| Formula | Space group | System | Functional | Result |
|---|---|---|---|---|
| cubic Rh4Zn3Mg4Ca6O19 | Pn-3m | temperature: 300 K | ML-r²SCAN | monoisotopic lattice thermal conductivity 8.2 W/m-K |
| monoclinic Sn2ZnO4 | Cm | - | ML-r²SCAN+U | effective hole mass 1.34 m_e |